formula	functional	remark	valence offset (film less substrate) [eV]
Ag2SO4(001)/Pd3P2S8(0001) stack	ML-r²SCAN+rVV10 with HSE06 band edges	-	0.76
Cu2CdSiTe4(110)/GeSe(100) stack	ML-r²SCAN+rVV10 with HSE06 band edges	-	0.00
CuGaS2(110)/trigonal GeO2(10-10) stack	ML-r²SCAN+rVV10 with HSE06 band edges	-	2.87
P-3m1 Pr2O2S(0001) on R3c BiAlO3(11-20)	ML-r²SCAN+rVV10 with HSE06 band edges	4f levels left out	0.73
F-43m LuNiSb(110) on P3221 SiO2(01-11)	ML-r²SCAN+rVV10 with HSE06 band edges	-	4.97
I4/mcm SrS2(001) on F-43m CdTe(110)	ML-r²SCAN+rVV10 with HSE06 band edges	-	-0.05
Fm-3m CaO(100) on Pnma Sr2Sn(100)	ML-r²SCAN+rVV10 with HSE06 band edges	-	-3.79
NdScO3(001)/Y2SiO5(10-1) stack	ML-r²SCAN+rVV10 with HSE06 band edges	4f levels left out	0.80
P212121 As2O5(100) on R-3m Sb2Te2Se(0001)	ML-r²SCAN+rVV10 with HSE06 band edges	-	-3.69
SrWO4(001)/Ba5Nb4O15(0001) stack	ML-r²SCAN+rVV10 with HSE06 band edges	-	-0.87
Cu2ZnGeS4(001)/K2PdCl4(100) stack	ML-r²SCAN+rVV10 with HSE06 band edges	-	1.57
MgGeN2(010)/tetragonal GeO2(110) stack	ML-r²SCAN+rVV10 with HSE06 band edges	-	1.33